Estimates from a network trained on simulations for materials that may not exist (not calculations):

| compound | symmetry | method | predicted energy band gap [eV] |
|---|---|---|---|
| Ca3Pu6Al2Pb3Au | #8 | ML-r2SCAN | 0.00 |
| AlCu3NiBiAs | Ima2 | ML-r2SCAN | 0.00 |
| HgMn4Br8 | R-3m | ML-r²SCAN+U+rVV10 | 2.77 |
| Y4Co4Sn4CN | #1 | ML-r2SCAN | 0.00 |